tetragonal K2PtCl4(001)/α-Cr2O3(01-12) was studied in ML-r²SCAN+rVV10 with HSE06 band edges, where its valence band offset ΔEv (positive if lower in Cr2O3) equals -0.10 eV.
Within ML-DFT-HSE06, barium on the selenium site in CBTSe (Ama2, orthorhombic) (remark: further charges may be stable) is found to have an acceptor level (0/-1) above Ev of 1.26 eV.
An antimony atom occupying a tin lattice site in tin diselenide (Fdd2, orthorhombic) was studied in ML-r²SCAN+rVV10 with HSE06 band edges (remark: further charges may be stable), where its acceptor level (0/-1) above Ev equals 1.42 eV.
Within ML-r²SCAN with HSE06 band edges, the GaAs(001)–Ti3Au interface (remark: this method failed a lab check) is found to have a ΦBn of 0.53 eV.
Within ML-HSE06 + spin-orbit coupling, an InxAl1−xAs (x = 0.1875)/In0.25Ga0.75As0.75P0.25 heterostructure, coherently strained to (001)-oriented GaAs (remark: this method failed a lab check) is found to have a valence band offset ΔEv (positive if lower in In0.25Ga0.75As0.75P0.25) of -0.34 eV.
Within ML-r²SCAN with HSE06 band edges, a vanadium atom occupying a magnesium lattice site in NbMg2N3 (C2/c, monoclinic) (in the growth that favours it most) (remark: further charges may be stable) is found to have an energy of defect formation with the Fermi level at the gap centre of 0.27 eV.
Within ML-r²SCAN+rVV10, TiSiSe4 (I-42m, tetragonal) is found to have a G-modulus of 15.1 GPa.
Within ML-r²SCAN+rVV10, Hg4Cu3 (P4/mmm, tetragonal) is found to have a G-modulus of 14.7 GPa.
Within ML-DFT-r2SCAN, Cu6CrMn2S12 (P4/mbm, tetragonal) is found to have an intraband plasma frequency of 1.45 eV.
A nitrogen atom occupying an oxygen lattice site in Rb2SeO3 (P2_1/c, monoclinic) was studied in ML-r²SCAN with HSE06 band edges (remark: further charges may be stable), where its acceptor level (0/-1) above Ev equals 2.74 eV.
Within ML-DFT-r2SCAN, K3TlNbO3F3 (I4mm) is found to have an electronic contribution to the dielectric constant from r2SCAN of 3.19.
Bi2Mg4RbSb (P4/mmm, tetragonal) was studied in ML-r²SCAN+rVV10 and HSE06, where its static dielectric constant ε0 equals 14.7.
Rb4Ho3BiSe8 (R-3m) was studied in ML-r²SCAN+rVV10, where its electron effective mass equals 0.55 mₑ.
Within ML-r²SCAN+rVV10, HgCdSrO3 (R-3c, rhombohedral) is found to have a directionally averaged lattice thermal conductivity κl at room temperature for a monoisotopic composition (Peierls–Boltzmann equation, r2SCAN) of 6.2 W/(m·K).
Within ML-r²SCAN+rVV10, CuPd3Y3 (Imm2, orthorhombic) (remark: without LO-TO splitting) is found to have a highest phonon wavenumber at q = 0 (without LO–TO splitting) of 199 cm-1.
Within ML-r²SCAN+rVV10, a film of rhombohedral MgB9N(0001) on monoclinic Al2Ge2O7(11-1) (remark: this method failed a lab check) is found to have a work of separation per unit area of 1.65 J m⁻².